Calculated results with some random noise added

approximate HSE06 hybrid DFT gives migration of the arsenic interstitial in diamond-cubic silicon (q = -1) a migration energy (E$_m$) for three-dimensional transport of 0.85 eV.

approximate HSE06 hybrid DFT predicts that Zr$_{Al}$–Vac$_{N}$ in w-aluminum nitride has a donor ionization energy (+/0) of 2.72 eV.

approximate HSE06 hybrid DFT gives In$_{Ga}$–Sc$_{Ga}$ in wurtzite gallium nitride a pairing energy (energy released on pairing) for Fermi level at the conduction band minimum of 0.1 eV.

approximate HSE06 hybrid DFT gives C$_{O}$–W$_{Hf}$ in ordered Hf$_{0.5}$Zr$_{0.5}$O$_2$ (Pc) (long-range-ordered alloy) (remark: some electrons of C_O–W_Hf(-4) may be the host's own) a pairing energy (energy released on pairing) for C$_{O}^{2-}$ + W$_{Hf}^{2-}$ -> (C$_{O}$–W$_{Hf}$)$^{4-}$ of 0.85 eV.

approximate r2SCAN meta-GGA predicts that Fe migration by the interstitial mechanism in Al2O3 (R-3c) (corundum, charge +3, unpaired electrons: 1) (remark: 1 of the search's elastic bands or relaxations gave no result, which could hide a lower path; If the spin changes on the way, to 3 unpaired electrons, the barrier in r2SCAN in the smaller cell could be as low as 3.35 eV; If the spin changes on the way, to 5 unpaired electrons, the barrier in r2SCAN could be as low as 2.87 eV; In HSE06 the form with 5 unpaired electrons is 0.38 eV lower, and its own barrier is 2.80 eV) has a migration energy along [0 0 1] of 3.9 eV.

approximate HSE06 hybrid DFT gives Vac$_{O}$–Vac$_{O}$ in α-quartz germanium dioxide (P3$_1$21) a pairing energy (energy released on pairing) for Fermi level at the conduction band minimum of -0.15 eV.

approximate HSE06 hybrid DFT gives Ti$_{Hf}$–Vac$_{Hf}$ in hafnium oxide (Pca2$_1$) (remark: Ti_Hf–v_Hf(-6) may not be converged; Ti_Hf–v_Hf can rearrange into a lower defect; v_Hf(-4) may not be converged; v_Hf can rearrange into a lower defect) a pairing energy (energy released on pairing) for Ti$_{Hf}^{2-}$ + Vac$_{Hf}^{4-}$ -> (Ti$_{Hf}$–Vac$_{Hf}$)$^{6-}$ of -0.72 eV.

approximate HSE06 hybrid DFT predicts that Y$_{Zr}$–H$_{i}$ in m-zirconia has a pairing energy (energy released on pairing) for Y$_{Zr}^{-}$ + H$_{i}^{+}$ -> (Y$_{Zr}$–H$_{i}$)$^{0}$ of 0.53 eV.

approximate HSE06 hybrid DFT gives B$_{C}$–C$_{i}$ in 4H-silicon carbide a pairing energy (energy released on pairing) for neutral defects of 2.45 eV.

approximate HSE06 hybrid DFT gives C$_{O}$–Hf$_{Si}$ in quartz (silica) (P3$_2$21) (remark: C_O–Hf_Si(-2) has rearranged away from the named sites) a pairing energy (energy released on pairing) for C$_{O}^{2-}$ + Hf$_{Si}^{0}$ -> (C$_{O}$–Hf$_{Si}$)$^{2-}$ of 1.56 eV.

approximate HSE06 hybrid DFT predicts that migration of the oxygen interstitial in hexagonal boron nitride (q = -2) has an E$_{mig}$ within the (0 0 1) plane of 0 eV.

approximate r2SCAN meta-GGA gives migration of the carbon interstitial in wurtzite zinc oxide (q = +4) an E$_{mig}$ within the (0 0 1) plane of 1.75 eV.

approximate HSE06 hybrid DFT predicts that Si$_{La}$–O$_{i}$ in A-type lanthanum oxide (remark: the host may rearrange around Si_La–O_i(-3)) has a pairing energy (energy released on pairing) for Fermi level at the conduction band minimum of 0.69 eV.

approximate HSE06 hybrid DFT predicts that C$_{N}$–Si$_{N}$ in β-silicon nitride has a pairing energy (energy released on pairing) for neutral defects of 4.44 eV.

approximate HSE06 hybrid DFT predicts that the point defect Mg$_{Ga}$ in β-gallium oxide has an acceptor ionization energy (0/−) of 0.87 eV.